Estimates, from a fitted model

Columns: ML-estimated elastic constant C44 [GPa]; ML-estimated highest zone-centre phonon frequency [cm⁻¹]; ML-estimated thermal conductivity [W/(cm K)]; ML-estimated bulk modulus [gigapascals]; ML-estimated formation enthalpy per atom [eV/atom]
Se0.1Zr0.9Fe2 | 79 341 0.117 140 -0.29
NbAl2 | 90 415 0.257 140 -0.40
tetragonal Tm0.97Ho0.03PO4 (No. 141) | 79 1066 0.077 160 -3.42
TlGaO2 | 26 687 0.0264 67 -1.57
Al0.76In0.04Co6.32W0.88 | 150 313 0.190 210 -0.09
Cd2Ge | 26 144 0.121 59 0.01
Nb3 Si7 | 150 406 0.253 190 -0.53
Al2 Ge1 Mo5 | 110 419 0.137 220 -0.24
Mo3In5.86Te1.14 | 45 250 0.0256 80 -0.08
Fe0.53Ni0.47 | 120 278 1.35 170 -0.05
AlSe | 9 445 0.143 30 -0.98